## Im-3m chromium(110) on a P6$_{3}$/mmc chromium antimonide (10-10) substrate
ML-r²SCAN+rVV10 results
remark: this method failed a lab check
work of separation: 3.00 J m-2

## Fm-3m AgBr(110) on Pm-3m BaSnO3(110)
ML-r²SCAN+rVV10 results
remark: this method failed a lab check
work of separation: 1.18 J m-2